Estimates, from a fitted model

Columns: ML-estimated zero-frequency dielectric constant; ML-estimated forbidden gap [eV]; ML-estimated thermal conductivity k [W/(m K)]
I4/m Sr₁.₈Ca₀.₂TbNbCe₀.₀₁₈O₆.₀₃₆ is 30 3.85 2.15
Pc Ce₀.₉₉Sm₀.₀₁WClO₄ is 14 2.90 1.91
I41/amd Bi0.68Y0.32PO4 is 19 4.32 2.06
GeV4O8 is 15 0.92 4.05
FeCoMoO₆ is 11 1.78 4.09
Ca₄LaGa₃O₁₀ is 14 4.95 2.19
Tm₂Ru₂O₇ is 17 0.70 3.56
PbSn0.3Ti0.7O3 is 410 3.61 1.54